At the ML-r2SCAN level, YbSi$_{6}$O$_{8}$ (space group No. 44) shows a mean phonon frequency of 472 cm-1. According to ML-r2SCAN, Ti$_{2}$Pd$_{2}$InSb (space group No. 122) has a mean phonon frequency of 167 cm-1.